Surrogate-model predictions

## rutile stannic oxide (P4₂/mnm), nearest-neighbor Sc_Sn–Ta_Sn pair
ML-estimated HSE06 results
association energy (neutral defects, positive = bound): 2.79 eV

## zirconium oxide (P2₁/c), Se interstitial migration, monoclinic, q=+2
estimated HSE06 results
migration barrier: 2.5 eV

## 4H-carborundum, nearest-neighbor N_C–Kᵢ pair
ML-HSE06 results
association energy (neutral defects, positive = bound): 0.43 eV

## indium(III) phosphide, nearest-neighbor As_P–Mo_In pair
ML-estimated HSE06 results
association energy (neutral defects, positive = bound): 0.28 eV

## dicopper oxide (Pn3̄m), Zr interstitial migration, cuprite, q=+2
ML-predicted r2SCAN results
migration barrier: 0.82 eV

## aluminium oxide (R3̄c), N interstitial migration, corundum, q=-1
ML-estimated r2SCAN results
migration barrier: 1.77 eV

## boron nitride (F4̄3m), nearest-neighbor Nb_B–Hᵢ pair
ML-estimated HSE06 results
remark: shallow levels aren't counted
(3+/+) transition level above the valence band: 1.75 eV

## beta-Ga2O3 (C2/m), Ca on Ga's site next to Nb on Ga's site
ML-estimated HSE06 results
association energy (Ca_Ga (q = -1) + Nb_Ga (q = 0) -> (Ca_Ga-Nb_Ga) (q = -1), positive = bound): 0.12 eV

## hafnon (hafnium orthosilicate), nearest-neighbor Sr_Hf–Hᵢ pair
ML-HSE06 results
association energy (Sr_Hf (q = +1) + Hᵢ (q = +1) -> (Sr_Hf-Hᵢ) (q = +2), positive = bound): 0.18 eV

## cubic scandium(III) oxide, nearest-neighbor Cuᵢ–Naᵢ pair
estimated HSE06 results
association energy (neutral defects, positive = bound): 1.33 eV

## germanium oxide (P4₂/mnm), Al interstitial migration, rutile, q=+1
estimated r2SCAN results
migration barrier: 1.57 eV

## bromellite (beryllia), nearest-neighbor As_O–Ca_Be pair
estimated HSE06 results
association energy (Fermi level at the valence band maximum, positive = bound): 1.35 eV

## beta-trisilicon tetranitride, nearest-neighbor Sn_Si–V_N pair
ML-estimated HSE06 results
association energy (Sn_Si (q = 0) + V_N (q = -1) -> (Sn_Si-V_N) (q = -1), positive = bound): 2.24 eV

## stannous oxide (P4/nmm), Br interstitial migration, tetragonal, q=+1
estimated r2SCAN results
migration barrier: 0.67 eV

## gallium(III) nitride, nearest-neighbor Re_Ga–Sn_Ga pair
ML-HSE06 results
remark: shallow levels aren't counted
(4+/3+) transition level above the valence band: 0.15 eV

## yttrium aluminum garnet (Ia3̄d), Pd interstitial migration, garnet, q=0
ML-r2SCAN results
migration barrier: 0.57 eV

## CuAu-type InGaAs₂, nearest-neighbor Hf_In–Lu_In pair, ordered alloy
ML-predicted HSE06 results
association energy (Fermi level at the conduction band minimum, positive = bound): 0 eV

## alpha-quartz silicon dioxide, nearest-neighbor Sn_Si–Sn_Si pair
ML-predicted HSE06 results
association energy (Sn_Si (q = 0) + Sn_Si (q = 0) -> (Sn_Si-Sn_Si) (q = 0), positive = bound): -0.15 eV

## hexagonal lanthanum(III) oxide, nearest-neighbor C_La–V_O pair
estimated HSE06 results
remark: shallow levels aren't counted
(5-/6-) transition level above the valence band: 5.14 eV

## MgO (Fm-3m), Se migration by the interstitial mechanism, rock-salt, charge 0
ML-predicted r2SCAN results
migration barrier: 1.17 eV

## monoclinic HfO2 (P21/c), Na on Hf's site next to Ta on Hf's site
surrogate HSE06 results
remark: shallow levels aren't counted
(2-/3-) triple acceptor level above the valence band: 5.26 eV

## elemental silicon, nearest-neighbor Ag_Si–B_Si pair
ML-HSE06 results
association energy (Fermi level at the conduction band minimum, positive = bound): -0.11 eV

## zinc(II) oxide, nearest-neighbor Y_Zn–Znᵢ pair
ML-estimated HSE06 results
remark: shallow levels aren't counted
(3+/2+) triple donor level above the valence band: 2.2 eV

## bixbyite indium sesquioxide, nearest-neighbor Clᵢ–Nᵢ pair
ML-HSE06 results
association energy (Clᵢ (q = +1) + Nᵢ (q = -1) -> (Clᵢ-Nᵢ) (q = 0), positive = bound): 1.17 eV